Surrogate-model predictions

Calculations on fluorine hopping between interstitial positions in rock-salt CTi with ML-estimated r²SCAN yield a migration barrier of 3.3 eV.
Calculations on tungsten hopping between interstitial positions in bixbyite O3Y2 (q=+3) with ML-HSE yield a migration barrier of 2.24 eV.
With ML-predicted r²SCAN, we obtain for vacancy-assisted diffusion of substitutional barium on silver sites in fcc Ag a migration barrier of 1.12 eV.
Calculations on Zr migration by the interstitial mechanism in Si (Fd-3m) (diamond-cubic, charge +1) with surrogate r²SCAN yield a migration barrier of 2.36 eV.
Calculations on palladium hopping between interstitial positions in zinc-blende AlAs (q=+1) with ML-predicted r²SCAN yield a migration barrier of 0.38 eV.
Calculations on vacancy-assisted diffusion of substitutional molybdenum on silicon sites in 4H-CSi (q=-2) with ML-r²SCAN yield a migration barrier of 3.73 eV.
With estimated HSE, we obtain for vacancy-assisted diffusion of substitutional hafnium on calcium sites in fluorite-type CaF2 (q=-2) a migration barrier of 2.61 eV.
Calculations on platinum hopping between interstitial positions in wurtzite AlN (q=+2) with surrogate r²SCAN yield a migration barrier of 1.59 eV.